These calculated values have been blurred a little, so none is exact.

We report the approximate r²SCAN (VASP, relaxed) ΔΦBn for the As-for-Ge substitution at site 4 in plane 2 of the a-Ti0.50(Si,Ge)0.50-on-Si0.5Ge0.5 contact (coordination 2 Ti + 2 Ge + 1 Si, sample 10) as about -0.04 eV.
The table lists the approximate r2SCAN metastable (2-/3-) defect level above the top of the valence band for Sc_Hf-Sn_Hf in baddeleyite-type HfO2 as 3.61 eV.
Approximate r2SCAN | sulfur diffusing interstitially in θ-Al2O3 (C2/m, monoclinic, q = 0) | 3D migration energy Em (upper bound) | about 3.1 eV
Entry for Si (110) with an Y3Si5 overlayer, with F segregation (remark: this method failed its lab check): approximate r²SCAN with HSE06 band edges n-type SBH = 0.53 eV.
If approximate r²SCAN+rVV10 with HSE06 band edges is used for PdS2/ZrSeS bilayer, the resulting band offset CBM(PdS2) − CBM(ZrSeS) is 0.3 eV.
We report the approximate r2SCAN 3D migration energy Em (upper bound) for palladium diffusing interstitially in AlN (q = 0) as about 2.04 eV.
For Sn_Si-Zn_Si in Si, approximate r2SCAN gives the lowest total energy found for defects 3.85 Å apart minus that of the nearest pair in the -2 charge state as 0.2 eV.
The value we adopt for the approximate HSE06 binding energy (neutral defects, > 0 is attractive) of C_O-C_O in α-Al2O3 (remark: a level of C_O–C_O may be missing) is 3.13 eV.
